# Predictions of a model fitted to DFT for real and hypothetical materials

compound  theory  remark  hole barrier from the first layer into the second [eV]
interface of ZnxCd1−xSe (x = 0.3125) with ZnxMg1−xSe (x = 0.5), strained to GaSb (110)  ML-HSE06+SOC  this method failed a lab check  0.28
interface of CdS1−xTex (x = 0.25) with InAs1−xSbx (x = 0.6875), strained to InP (001)  ML-HSE06+SOC  this method failed a lab check  -1.49
interface of InxAl1−xN (x = 0.375) with MgxZn1−xO (x = 0.375), strained to AlN (0001)  ML-HSE06+SOC  this method failed a lab check  0.37
In0.3125Al0.6875As/In0.1875Al0.25Ga0.5625P on GaAs(001)  ML-HSE06+SOC  this method failed a lab check  0.28
interface of MgS1−xSex (x = 0.5) with Ge, strained to Ge (110)  ML-HSE06+SOC  this method failed a lab check  -2.42
interface of Al0.875Ga0.125As0.3125Sb0.6875 with HgxMg1−xS (x = 0.125), strained to In0.3Ga0.7As (110)  ML-HSE06+SOC  this method failed a lab check  2.47
GaAs0.3125Sb0.6875/Zn0.5Cd0.5Se on InP(001)  ML-HSE06+SOC  this method failed a lab check  1.44
interface of MgSe with AlxGa1−xSb (x = 0.0625), strained to InP (001)  ML-HSE06+SOC  this method failed a lab check  -2.49
Al0.0625Ga0.9375As0.0625Sb0.9375/In0.5625Ga0.4375P0.375As0.625 on In0.375Ga0.625As(001)  ML-HSE06+SOC  this method failed a lab check  0.97
In0.3125Al0.6875P/GaAs on Ge(110)  ML-HSE06+SOC  this method failed a lab check  -0.83
interface of MgS1−xTex (x = 0.0625) with In0.625Al0.0625Ga0.3125As0.625P0.375, strained to Si (001)  ML-HSE06+SOC  this method failed a lab check  -1.70
Hg0.5Zn0.5S0.3125Te0.6875/In0.5Ga0.5As on InAs(001)  ML-HSE06+SOC  this method failed a lab check  -0.14
interface of AlAs1−xPx (x = 0.8125) with GaAs1−xPx (x = 0.375), strained to GaAs (001)  ML-HSE06+SOC  this method failed a lab check  -0.73
interface of InxAl1−xN (x = 0.1875) with In0.1875Al0.625Ga0.1875N, strained to AlN (0001)  ML-HSE06+SOC  this method failed a lab check  -0.13
interface of AlxGa1−xSb (x = 0.4375) with In0.25Al0.75As0.5625Sb0.4375, strained to GaSb (001)  ML-HSE06+SOC  this method failed a lab check  0.37
interface of AlxGa1−xSb (x = 0.6875) with AlAs1−xSbx (x = 0.6875), strained to In0.125Al0.875Sb (001)  ML-HSE06+SOC  this method failed a lab check  0.17
interface of InAs with Al0.75Ga0.25As0.5625P0.4375, strained to AlAs0.25P0.75 (001)  ML-HSE06+SOC  this method failed a lab check  1.04
interface of Hg0.4375Zn0.5625S0.5Te0.5 with Ge, strained to Zn0.8125Cd0.1875Se (001)  ML-HSE06+SOC  this method failed a lab check  -0.63
In0.5Ga0.5As0.75P0.25/Hg0.25Zn0.75S on GaAs(001)  ML-HSE06+SOC  this method failed a lab check  1.14
AlP0.875Sb0.125/Zn0.875Cd0.125Se on MgS(110)  ML-HSE06+SOC  this method failed a lab check  0.49
interface of AlAs1−xSbx (x = 0.6875) with AlxGa1−xSb (x = 0.125), strained to InAs (001)  ML-HSE06+SOC  this method failed a lab check  -0.53
interface of Hg0.25Zn0.75Se0.625Te0.375 with AlAs1−xSbx (x = 0.375), strained to InP (110)  ML-HSE06+SOC  this method failed a lab check  -0.26
AlAs0.8125Sb0.1875/In0.4375Al0.5625As0.625P0.375 on Ge(110)  ML-HSE06+SOC  this method failed a lab check  0.20
interface of InAs with Zn0.1875Cd0.8125S0.6875Se0.3125, strained to InAs (001)  ML-HSE06+SOC  this method failed a lab check  0.92
interface of InAs with AlxGa1−xAs (x = 0.25), strained to InP (001)  ML-HSE06+SOC  this method failed a lab check  0.12
Zn0.25Cd0.75Se/Hg0.1875Cd0.125Mg0.6875Se on ZnTe(001)  ML-HSE06+SOC  this method failed a lab check  0.34
interface of InAs1−xPx (x = 0.5625) with AlxGa1−xSb (x = 0.4375), strained to GaP (001)  ML-HSE06+SOC  this method failed a lab check  -0.94
interface of AlxGa1−xAs (x = 0.6875) with HgxMg1−xS (x = 0.25), strained to GaAs (110)  ML-HSE06+SOC  this method failed a lab check  1.55
AlAs0.25Sb0.75/In0.5Al0.5As on In0.875Al0.125As(001)  ML-HSE06+SOC  this method failed a lab check  0.28
interface of InxAl1−xP (x = 0.125) with GaAs1−xPx (x = 0.3125), strained to Hg0.0625Zn0.9375S (110)  ML-HSE06+SOC  this method failed a lab check  -0.98
interface of InxAl1−xP (x = 0.6875) with In0.25Al0.625Ga0.125As0.375Sb0.625, strained to In0.375Ga0.625As (001)  ML-HSE06+SOC  this method failed a lab check  -1.02
interface of HgxMg1−xSe (x = 0.375) with In0.1875Al0.8125As0.6875Sb0.3125, strained to InSb (001)  ML-HSE06+SOC  this method failed a lab check  -0.87